Output of a DFT surrogate (not simulated directly)

Task: estimate the ML-HSE06 + spin-orbit coupling result for the junction between Si1−xGex (x = 0.5625) and Si1−xGex (x = 0.21875), strained to Si0.5Ge0.5 (110) (remark: this method failed a lab check).
Answer: E_v(first layer) - E_v(second layer) 0.25 eV